Machine-learning estimates, not calculations

estimated HSE06 gives P replacing an O atom next to Zn in place of one Ge atom in α-quartz GeO2 (remark: shallow levels aren't counted) a location of ε(+1/-1) above the valence band edge of 3.24 eV.
ML-HSE06 predicts that interstitial Cr beside substitutional K on the Hf sublattice in monoclinic HfO2 (remark: shallow levels aren't counted) has a thermodynamic charge transition level (-3/-4) from the valence band of 5.59 eV.
surrogate HSE06 gives the Ga_Al-N_O complex in α-Al2O3 (remark: shallow levels aren't counted) a transition level above valence band (0/-1) of 2.84 eV.
ML-DFT-HSE06 predicts that Ge replacing Ga neighboring a vanadium interstitial in β-Ga<sub>2</sub>O<sub>3</sub> (remark: shallow levels aren't counted) has an E(3+/4+) - E<sub>VBM</sub> of 1.67 eV.
surrogate HSE06 predicts that Be on Si's site next to O on C's site in 3C-SiC (F-43m) (remark: shallow levels aren't counted) has a +1/0 level, VBM-referenced of 0.04 eV.
ML-estimated HSE06 gives a complex of a Bi atom occupying a C site and a Si atom occupying a C site in cubic diamond (C) (remark: shallow levels aren't counted) a +1/0 level, VBM-referenced of 3.25 eV.
ML-estimated HSE06 gives Te substituting for N next to the P_Ga substitutional defect in hexagonal GaN (remark: shallow levels aren't counted) a ε(+3/+1) referenced to the valence band edge of 1.99 eV.
ML-HSE06 predicts that C on Si's site next to Cd on Si's site in α-quartz SiO2 (remark: shallow levels aren't counted) has a ε(0/-1) above the valence band maximum of 1.98 eV.
ML-HSE06 gives Al on Si's site next to Au on Si's site in Si-I (remark: shallow levels aren't counted) a location of ε(0/-1) above the valence band edge of 0.61 eV.